Machine-learning estimates:

Pr0.7Ge0.3O1.65/GaN interface by ML-r2SCAN with hybrid band edges (remark: a learned potential made the glass; this method failed a lab check; 4f levels left out) -> CBO (Pr0.7Ge0.3O1.65 relative to GaN) 1.59 eV